crystal & space group & theory & result \\
\hline
Ca3La2UP6 & P21 & ML-r2SCAN+rVV10 & effective mass of holes 1.80 m_e \\
orthorhombic Na$_{2}$CaCdAs$_{2}$ & No. 26 & ML-r2SCAN & effective mass of holes 0.50 m_e \\
triclinic S$_{20}$H$_{18}$F$_{8}$I$_{2}$N$_{4}$O$_{2}$ & No. 2 & ML-r2SCAN+rVV10 & effective mass of holes 7.4 m_e \\
orthorhombic Cu$_{2}$PbGeO$_{4}$ & No. 59 & ML-r2SCAN & effective mass of holes 2.62 m_e \\
NiSi2N4H2 & Pnnm & ML-r2SCAN & effective mass of holes 1.79 m_e \\
monoclinic Rb$_{8}$ZrMo$_{6}$O$_{24}$ & No. 12 & ML-r2SCAN & effective mass of holes 23.3 m_e \\
orthorhombic NaCa$_{2}$Br$_{5}$ & No. 63 & ML-r2SCAN+rVV10 & effective mass of holes 2.49 m_e \\
rhombohedral ordered Al$_{0.875}$In$_{0.125}$Sb$_{0.75}$P$_{0.25}$ & No. 148 & ML-r2SCAN+rVV10 & effective mass of holes 0.53 m_e \\
monoclinic AsNbO$_{4}$ & No. 14 & ML-r2SCAN+U+rVV10 & effective mass of holes 2.71 m_e \\
tetragonal Ga$_{2}$GeTe & No. 122 & an ML model of a calculation of effective masses (r2SCAN on HSE06's structure, without spin-orbit coupling) & mean hole effective mass m$_{h}$* 0.33 m_e \\
triclinic C$_{13}$H$_{8}$BrNO$_{3}$S & No. 2 & ML-r2SCAN+rVV10 & effective mass of holes 7.7 m_e \\
monoclinic CsAgMgBr$_{4}$ & No. 11 & ML-r2SCAN+rVV10 & effective mass of holes 1.79 m_e \\
BaZnH4 & I41/amd & ML-HSE06 with spin-orbit coupling where it matters, averaged at 300 K, over all directions & avg. m$_{h}$* at the HSE06 level 0.80 m_e \\
monoclinic Be$_{3}$CdPo$_{2}$Se$_{2}$ & No. 14 & ML-r2SCAN+rVV10 & effective mass of holes 0.42 m_e \\
triclinic C$_{28}$H$_{36}$S$_{2}$ & No. 2 & ML-r2SCAN+rVV10 & effective mass of holes 6.8 m_e \\
orthorhombic BaSr$_{2}$Y$_{3}$CrFe$_{2}$O$_{12}$ & No. 62 & ML-r2SCAN+U & effective mass of holes 5.8 m_e \\